# Properties predicted by machine learning for real and hypothetical materials (not calculations)

Compound	Space group	Method	Result
SrY2SiO3N2	I4cm	ML-r2SCAN	electronic contribution to the dielectric constant from r2SCAN 4.6
MgSrLi2F6	I4/mmm	ML-r2SCAN	optical dielectric constant 2.1